Estimated by a model fitted to DFT

According to ML-predicted HSE06 hybrid DFT, a nearest-neighbor Fᵢ–Te_As pair in cubic GaAs has a binding energy for (Te_As-Fᵢ) (q = 0) from Te_As (q = +1) + Fᵢ (q = -1) (positive = bound) of 0.44 eV.
According to estimated HSE06 hybrid DFT, a nearest-neighbor Ga_Sn–Cd_Sn pair in rutile SnO₂ in P4₂/mnm has a binding energy for (Cd_Sn-Ga_Sn) (q = -1) from Cd_Sn (q = 0) + Ga_Sn (q = -1) (positive = bound) of 0.69 eV.
According to ML-estimated HSE06 hybrid DFT, Re on In's site next to Zr on In's site in bixbyite In2O3 in Ia-3 has a binding energy for Fermi level at the conduction band minimum (positive = bound) of -0.14 eV.
At the estimated HSE06 hybrid DFT level, a nearest-neighbor Fᵢ–Li_Hf pair in monoclinic HfZrO₄ in Pc (chemically ordered alloy) (remark: shallow levels aren't counted) shows an E_CBM - E(2−/4−) of 3.36 eV.
According to ML-predicted HSE06 hybrid DFT, a nearest-neighbor Sc_C–Ge_Si pair in 4H-SiC (remark: shallow levels aren't counted) has an E(2+/+) - E_VBM of 0.6 eV.
According to ML-predicted r2SCAN meta-GGA, N migration by the vacancy mechanism in GeO2 in P42/mnm (rutile, on O's site, paired with a vacancy of O, charge -1) has a migration barrier of 3.66 eV.
At the ML-predicted HSE06 hybrid DFT level, a nearest-neighbor Ti_Al–Fe_La pair in rhombohedral LaAlO₃ shows a binding energy for Fermi level at the valence band maximum (positive = bound) of -0.09 eV.
At the estimated HSE06 hybrid DFT level, Sb on Al's site next to Se on As's site in zinc-blende AlAs in F-43m shows a binding energy for (Sb_Al-Se_As) (q = +2) from Sb_Al (q = +1) + Se_As (q = +1) (positive = bound) of -0.3 eV.
According to surrogate HSE06 hybrid DFT, a nearest-neighbor Cᵢ–Sr_Ga pair in CuAu-I ordered InGaAs₂ (chemically ordered alloy) has a binding energy for (Sr_Ga-Cᵢ) (q = -1) from Sr_Ga (q = -1) + Cᵢ (q = 0) (positive = bound) of 0.37 eV.
According to ML-HSE06 hybrid DFT, a nearest-neighbor Cᵢ–Se_N pair in wurtzite AlN has a binding energy for (Se_N-Cᵢ) (q = -1) from Se_N (q = +1) + Cᵢ (q = -2) (positive = bound) of 1.72 eV.
According to ML-predicted HSE06 hybrid DFT, a nearest-neighbor Zn_Be–Ta_Be pair in wurtzite BeO in P6₃mc (remark: shallow levels aren't counted) has an E(3−/4−) - E_VBM of 9.36 eV.
According to ML-estimated HSE06 hybrid DFT, a nearest-neighbor S_Si–Ba_Si pair in zinc-blende SiGe (chemically ordered alloy) has a binding energy for (Ba_Si-S_Si) (q = -1) from Ba_Si (q = -1) + S_Si (q = 0) (positive = bound) of 0.98 eV.
At the estimated HSE06 hybrid DFT level, a nearest-neighbor Y_La–C_O pair in hexagonal La₂O₃ shows a binding energy for neutral pair from neutral constituents (positive = bound) of 0.38 eV.
According to surrogate HSE06 hybrid DFT, a nearest-neighbor Naᵢ–P_C pair in cubic diamond (C) (remark: shallow levels aren't counted) has an E(+/0) - E_VBM of 4.11 eV.
At the ML-r2SCAN meta-GGA level, I migration by the interstitial mechanism in ZnTe in F-43m (zinc-blende, charge -1) shows a migration barrier of 0.88 eV.
At the estimated HSE06 hybrid DFT level, a nearest-neighbor Sn_Si–Cd_Si pair in α-quartz SiO₂ in P3₂21 shows a binding energy for (Cd_Si-Sn_Si) (q = +1) from Cd_Si (q = +1) + Sn_Si (q = 0) (positive = bound) of 0.32 eV.
According to estimated HSE06 hybrid DFT, a nearest-neighbor Feᵢ–C_S pair in 2H-WS₂ in P6₃/mmc has a binding energy for neutral pair from neutral constituents (positive = bound) of 2.68 eV.
At the ML-predicted HSE06 hybrid DFT level, a nearest-neighbor Coᵢ–Pt_Ge pair in Ge-I (remark: shallow levels aren't counted) shows an E(+/0) - E_VBM of 0.19 eV.
At the ML-estimated HSE06 hybrid DFT level, a nearest-neighbor V_B–In_B pair in h-BN shows a binding energy for (In_B-V_B) (q = -1) from In_B (q = 0) + V_B (q = -1) (positive = bound) of 2.45 eV.
At the ML-HSE06 hybrid DFT level, W on Hf's site next to interstitial vanadium (V, which isn't a vacancy) in HfO2 in Pca21 shows a binding energy for neutral pair from neutral constituents (positive = bound) of 0.85 eV.
According to estimated HSE06 hybrid DFT, a nearest-neighbor Ge_Ga–C_O pair in beta-Ga₂O₃ has a binding energy for (C_O-Ge_Ga) (q = +1) from C_O (q = 0) + Ge_Ga (q = +1) (positive = bound) of 0.35 eV.
At the ML-estimated HSE06 hybrid DFT level, Sb on Zn's site next to interstitial C in zinc-blende ZnS in F-43m (remark: shallow levels aren't counted) shows an E(+/0) - E_VBM of 1.88 eV.
According to surrogate HSE06 hybrid DFT, Mg on Si's site next to interstitial Na in beta-Si3N4 in P63/m has a binding energy for Fermi level at the conduction band minimum (positive = bound) of -0.27 eV.
According to ML-predicted HSE06 hybrid DFT, Si on In's site next to W on In's site in zinc-blende InP in F-43m has a binding energy for neutral pair from neutral constituents (positive = bound) of 0.06 eV.
At the estimated HSE06 hybrid DFT level, a nearest-neighbor Fᵢ–Mo_Sc pair in cubic Sc₂O₃ in Ia-3 shows a binding energy for (Mo_Sc-Fᵢ) (q = +2) from Mo_Sc (q = +3) + Fᵢ (q = -1) (positive = bound) of 1.02 eV.
At the ML-predicted HSE06 hybrid DFT level, a nearest-neighbor Nᵢ–V_Si pair in c-Si shows a binding energy for Fermi level at the valence band maximum (positive = bound) of 2.38 eV.
According to ML-estimated HSE06 hybrid DFT, a nearest-neighbor Zn_Hf–S_O pair in zircon-type HfSiO₄ (remark: shallow levels aren't counted) has an E(0/2−) - E_VBM of 2.6 eV.
At the ML-predicted r2SCAN meta-GGA level, Ni diffusing interstitially in wurtzite ZnO (q = +1) shows a migration barrier of 0.45 eV.
At the estimated r2SCAN meta-GGA level, diffusion of Ga-site Ti via Ga vacancies in zinc-blende GaSb (q = +2) shows a migration barrier of 1.65 eV.
According to ML-HSE06 hybrid DFT, a nearest-neighbor Nᵢ–Fᵢ pair in wurtzite GaN has a binding energy for (Fᵢ-Nᵢ) (q = +2) from Fᵢ (q = +1) + Nᵢ (q = +1) (positive = bound) of 1.69 eV.
At the ML-HSE06 hybrid DFT level, a nearest-neighbor V_Sr–B_Ti pair in tetragonal SrTiO₃ in I4/mcm shows a binding energy for (B_Ti-V_Sr) (q = 0) from B_Ti (q = 0) + V_Sr (q = 0) (positive = bound) of 0.79 eV.
At the surrogate HSE06 hybrid DFT level, a nearest-neighbor Te_Se–N_Se pair in sphalerite ZnSe (remark: shallow levels aren't counted) shows an E(+/−) - E_VBM of 0.48 eV.